Estimates, from a fitted model

Columns: ML-estimated electrical resistivity [μΩ-cm]; ML-estimated volume per atom [Å³]
CeOs2Pb2 [I4/mmm], 130 22.3
Sc₂Al, 74 21.2
CoH₂Ir₂, 30 8.90
AlB4, 7.0 8.21
Hf₄Rh₂O, 280 16.60
BaFeCoAs₂, 120 20.3
Cr₁.₆₂Fe₀.₃₈As, 340 13.68
Ho₂AlC, 80 20.4
PrZrGePt6, 74 17.46
ordered HfGe₀.₁₂₅Si₀.₈₇₅, 47 17.07
Nd₀.₁₅Pr₀.₈₅CoC₂, 110 13.20
CeZr3Cr2B12, 61 9.91
Au2Pb0.9034Ga0.0476, 44 20.5
RuO, 36 10.70
TaSe₄, 120 22.8
Yb2HfSe [P63/mmc], 75 25.6
Ti₀.₀₂Zr₀.₉₈C₂, 66 11.44
Co₂Au, 15 13.11
orthorhombic CePtIn₃.₅Zn₀.₅ [#63], 42 22.8